Output of a DFT surrogate (not first-principles results):

[ML-DD-r2SCANH with spin-orbit coupling] monoclinic Tl2InAuSe2S2 (Cm, No. 8): excess of the least direct gap over the band gap by DD-r2SCANH = 0.309 eV
[ML-DD-r2SCANH with spin-orbit coupling] monoclinic CsYSn4S10 (Cm, No. 8): excess of the least direct gap over the band gap by DD-r2SCANH = 0.091 eV
[ML-DD-r2SCANH] cubic Si3In2N6 (I-43m, No. 217): excess of the least direct gap over the band gap by DD-r2SCANH = 0.066 eV
[ML-DD-r2SCANH with spin-orbit coupling] monoclinic GeP (C2/m, No. 12): excess of the least direct gap over the band gap by DD-r2SCANH = 0.178 eV
[ML-DD-r2SCANH with spin-orbit coupling] CuCa2InSe4 (I-42m): excess of the least direct gap over the band gap by DD-r2SCANH = 0.000 eV
[ML-DD-r2SCANH with spin-orbit coupling] orthorhombic AlScSe3 (Pnma, No. 62): excess of the least direct gap over the band gap by DD-r2SCANH = 0.029 eV
[ML-DD-r2SCANH with spin-orbit coupling] NaNb13O33 (C2/m): excess of the least direct gap over the band gap by DD-r2SCANH = 0.286 eV
[ML-DD-r2SCANH with spin-orbit coupling] triclinic TiGe15H64 (P1, No. 1): excess of the least direct gap over the band gap by DD-r2SCANH = 0.024 eV
[ML-DD-r2SCANH with spin-orbit coupling] rhombohedral Ba3MgO4 (R-3m, No. 166): excess of the least direct gap over the band gap by DD-r2SCANH = 0.095 eV
[ML-DD-r2SCANH with spin-orbit coupling] CuGaSnS4 (P4322): excess of the least direct gap over the band gap by DD-r2SCANH = 0.018 eV
[ML-DD-r2SCANH with spin-orbit coupling] Sc2HfO5 (Cmcm): excess of the least direct gap over the band gap by DD-r2SCANH = 0.075 eV
[ML-DD-r2SCANH with spin-orbit coupling] BaFe3O4 (P-62c): excess of the least direct gap over the band gap by DD-r2SCANH = 0.031 eV
[ML-DD-r2SCANH with spin-orbit coupling] triclinic SrSb4O8 (P-1, No. 2): excess of the least direct gap over the band gap by DD-r2SCANH = 0.221 eV
[ML-DD-r2SCANH with spin-orbit coupling] hexagonal Ba3Ti3O6(BO3)2 (P-62m, No. 189): excess of the least direct gap over the band gap by DD-r2SCANH = 0.315 eV
[ML-DD-r2SCANH with spin-orbit coupling] triclinic ordered In0.75Ga0.25S (P-1, No. 2): excess of the least direct gap over the band gap by DD-r2SCANH = 0.221 eV
[ML-DD-r2SCANH with spin-orbit coupling] rhombohedral Hf8ON10 (R-3m, No. 166): excess of the least direct gap over the band gap by DD-r2SCANH = 0.079 eV
[ML-DD-r2SCANH with spin-orbit coupling] orthorhombic LiSrAlTe3 (Cmcm, No. 63): excess of the least direct gap over the band gap by DD-r2SCANH = 0.036 eV
[ML-DD-r2SCANH with spin-orbit coupling] monoclinic ordered Mg0.5Hg0.5F2 (P2_1/c, No. 14): excess of the least direct gap over the band gap by DD-r2SCANH = 0.034 eV
[ML-DD-r2SCANH with spin-orbit coupling] orthorhombic AgPS (Pnma, No. 62): excess of the least direct gap over the band gap by DD-r2SCANH = 0.162 eV
[ML-DD-r2SCANH with spin-orbit coupling] Ca2TaN3 (C2/c): excess of the least direct gap over the band gap by DD-r2SCANH = 0.103 eV
[ML-DD-r2SCANH with spin-orbit coupling] monoclinic SrZnGa2S5 (Cm, No. 8): excess of the least direct gap over the band gap by DD-r2SCANH = 0.015 eV
[ML-DD-r2SCANH with spin-orbit coupling] hexagonal BaCdSe (P6_3/mmc, No. 194): excess of the least direct gap over the band gap by DD-r2SCANH = 0.050 eV
[ML-DD-r2SCANH with spin-orbit coupling] C10H13NO4 (P-1): excess of the least direct gap over the band gap by DD-r2SCANH = 0.046 eV
[ML-DD-r2SCANH with spin-orbit coupling] triclinic Mg10Cd4SnTe18C (P-1, No. 2): excess of the least direct gap over the band gap by DD-r2SCANH = 0.030 eV